{"compound": "InScO3", "space_group": "R-3", "system": "In on Sc's site, in the growth that favours it most", "method": "ML-r2SCAN with HSE06 band edges", "remark": "further charges may be stable", "formation energy with Fermi level in mid gap [eV]": 0.05}
{"compound": "LiPtSbS3", "space_group": "#1", "system": "V_{S}, in the growth that favours it most", "method": "ML-r2SCAN with HSE06 band edges", "remark": "further charges may be stable", "formation energy with Fermi level in mid gap [eV]": 1.30}
{"compound": "GeBr2", "space_group": "#11", "system": "H_{i}", "method": "an ML model of the study of a defect (r2SCAN+rVV10, against HSE06's band edges)", "remark": "further charges may be stable", "defect's formation energy in mid-gap, under the growth that favours it [eV]": 1.60}
{"compound": "Ag2GeS3", "space_group": "#36", "system": "H_{i}, in the growth that favours it most", "method": "ML-r2SCAN with HSE06 band edges", "remark": "further charges may be stable", "formation energy with Fermi level in mid gap [eV]": 1.03}
{"compound": "Ca2SiO4", "space_group": "#139", "system": "Ga_{i}", "method": "an ML model of the study of a defect (r2SCAN, against HSE06's band edges, with one trapped carrier's self-interaction removed)", "remark": "further charges may be stable", "defect's formation energy in mid-gap, under the growth that favours it [eV]": 6.42}
{"compound": "FrAgPS3", "space_group": "#12", "system": "S_{i}, in the growth that favours it most", "method": "ML-r2SCAN with HSE06 band edges", "remark": "further charges may be stable", "formation energy with Fermi level in mid gap [eV]": 0.89}
{"compound": "Sr4Si3SnO12", "space_group": "#2", "system": "V_{Sr}, in the growth that favours it most", "method": "ML-r2SCAN with HSE06 band edges", "remark": "further charges may be stable", "formation energy with Fermi level in mid gap [eV]": 1.32}
{"compound": "Zn40Te32SeS7", "space_group": "#4", "system": "Te_{i}, in the growth that favours it most", "method": "ML-r2SCAN with HSE06 band edges", "remark": "further charges may be stable", "formation energy with Fermi level in mid gap [eV]": 2.30}
{"compound": "ZnCd2Te2S", "space_group": "#36", "system": "F_{S}, in the growth that favours it most", "method": "ML-r2SCAN+rVV10 with HSE06 band edges", "remark": "further charges may be stable", "formation energy with Fermi level in mid gap [eV]": 1.04}
{"compound": "Ag2Al2TeS3", "space_group": "#5", "system": "Si_{Al}, in the growth that favours it most", "method": "ML-r2SCAN+rVV10 with HSE06 band edges", "remark": "further charges may be stable", "formation energy with Fermi level in mid gap [eV]": 0.61}
{"compound": "Ba4In2Te2Se5", "space_group": "#127", "system": "F_{Te}, in the growth that favours it most", "method": "ML-r2SCAN+rVV10 with HSE06 band edges", "remark": "further charges may be stable", "formation energy with Fermi level in mid gap [eV]": 1.63}
{"compound": "Ra2Si3O8", "space_group": "#14", "system": "V_{O}, in the growth that favours it most", "method": "ML-r2SCAN with HSE06 band edges", "remark": "further charges may be stable", "formation energy with Fermi level in mid gap [eV]": 1.02}
{"compound": "InGeSe", "space_group": "R-3m", "system": "I on Se's site, in the growth that favours it most", "method": "ML-r2SCAN+rVV10 with HSE06 band edges", "remark": "further charges may be stable", "formation energy with Fermi level in mid gap [eV]": 0.75}
{"compound": "MgSO4", "space_group": "Cmcm", "system": "interstitial H, in the growth that favours it most", "method": "ML-r2SCAN with HSE06 band edges", "remark": "further charges may be stable", "formation energy with Fermi level in mid gap [eV]": 2.08}
{"compound": "YAlO2Se", "space_group": "#36", "system": "Cl_{O}, in the growth that favours it most", "method": "ML-r2SCAN with HSE06 band edges", "remark": "further charges may be stable", "formation energy with Fermi level in mid gap [eV]": 1.87}
{"compound": "PtSnSe", "space_group": "#198", "system": "Pr_{Sn}, in the growth that favours it most", "method": "ML-r2SCAN+rVV10 with HSE06 band edges", "remark": "further charges may be stable", "formation energy with Fermi level in mid gap [eV]": 1.83}
{"compound": "stannite Cu2HgSnS4", "system": "Ag_{i}", "method": "an ML model of the study of a defect (r2SCAN, against HSE06's band edges)", "remark": "further charges may be stable", "defect's formation energy in mid-gap, under the growth that favours it [eV]": 1.18}
{"compound": "Al2SbAs", "space_group": "#122", "system": "Ce_{Al}", "method": "an ML model of the study of a defect (r2SCAN+rVV10, against HSE06's band edges)", "remark": "further charges may be stable", "defect's formation energy in mid-gap, under the growth that favours it [eV]": 2.63}
{"compound": "HgZn3Te4", "space_group": "#31", "system": "La_{Hg}", "method": "an ML model of the study of a defect (r2SCAN+rVV10, against HSE06's band edges, with one trapped carrier's self-interaction removed)", "remark": "further charges may be stable", "defect's formation energy in mid-gap, under the growth that favours it [eV]": 1.90}
{"compound": "CdZnSiSe4", "space_group": "P222", "system": "Se vacancy, in the growth that favours it most", "method": "ML-r2SCAN+rVV10 with HSE06 band edges", "remark": "further charges may be stable", "formation energy with Fermi level in mid gap [eV]": 1.87}
{"compound": "GaTe", "space_group": "#194", "system": "F_{Te}, in the growth that favours it most", "method": "ML-r2SCAN+rVV10 with HSE06 band edges", "remark": "further charges may be stable", "formation energy with Fermi level in mid gap [eV]": 1.60}
{"compound": "YInGa2S6", "space_group": "#15", "system": "V_{Y}, in the growth that favours it most", "method": "ML-r2SCAN with HSE06 band edges", "remark": "further charges may be stable", "formation energy with Fermi level in mid gap [eV]": 2.00}
{"compound": "AgCd2GaS4", "space_group": "#121", "system": "Zr_{Cd}, in the growth that favours it most", "method": "ML-r2SCAN with HSE06 band edges", "remark": "further charges may be stable", "formation energy with Fermi level in mid gap [eV]": 1.62}
{"compound": "Hg2Al2O5", "space_group": "Ima2", "system": "O vacancy, in the growth that favours it most", "method": "ML-r2SCAN with HSE06 band edges", "remark": "further charges may be stable", "formation energy with Fermi level in mid gap [eV]": 0.64}